Learned estimates of DFT results for real and hypothetical materials (not calculations).

formula; symmetry; case; method; remark; result
orthorhombic SrIn2O4 (001)/cubic LiI (100) interface; -; -; ML-r²SCAN+rVV10 with HSE06 band edges; -; VBO (SrIn2O4 relative to LiI) -1.35 eV
amorphous Al55Si45 oxynitride with 5% N; -; -; ML-r²SCAN; a learned potential made the glass; ΔEf -2.89 eV/atom
GaAl3N4; Pmn21; Mg on Ga's site; ML-r²SCAN with HSE06 band edges; further charges may be stable; (0/-1) charge transition level above the VBM 0.92 eV
tetragonal Ca4Bi2O (001)/cubic PbSe (111) interface; -; -; ML-r²SCAN+rVV10 with HSE06 band edges; -; VBO (Ca4Bi2O relative to PbSe) 0.72 eV
CuSiO3; #15; -; ML-r²SCAN+rVV10; -; incompressibility 96 GPa
HfV2O5; Cmc21; -; ML-HSE06; -; clamped-ion dielectric permittivity ε(∞) 4.46
Zr; #194; isolated Ca solute atom; ML-r²SCAN; -; E_sol relative to the pure solute element 1.10 eV
MoCr on amorphous ZrO2 with 4.5 O/nm² between them; -; -; ML-r²SCAN; "a learned potential made the glass; this method failed a lab check"; effective workfunction Φ_eff 4.19 eV
Rb4CdV5O15I; #75; -; ML-r²SCAN; -; clamped-ion dielectric permittivity ε(∞) 3.56
Sc2Se3; #70; neodymium at the scandium position, at the chemical potential limit most favorable to the defect; ML-r²SCAN with HSE06 band edges; further charges may be stable; ΔHf (EF = E_VBM + Eg/2) 0.65 eV
ZnMg2Se2S(110) surface; #36; -; ML-r²SCAN+rVV10; -; surface energy 0.57 J m-2
FrCsGd3Rh3S6O6; #59; -; ML-r²SCAN; -; shear modulus 25.3 GPa
Sc5Ti2Al4(101) surface; #55; -; ML-r²SCAN; -; work function Φ 3.53 eV
melt-quenched amorphous SiTaYZrOx (Si:Ta:Y:Zr = 72:15:7:6); -; -; ML-r²SCAN+rVV10; a learned potential made the glass; Young modulus 67 GPa
GaTi3O6; Pna21; (100) surface, from the bulk band edges; ML-r²SCAN+U; -; ionization energy 4.53 eV
YGaO3; #62; fluorine at the oxygen position; ML-HSE06; further charges may be stable; (+1/0) charge transition level above the VBM 5.67 eV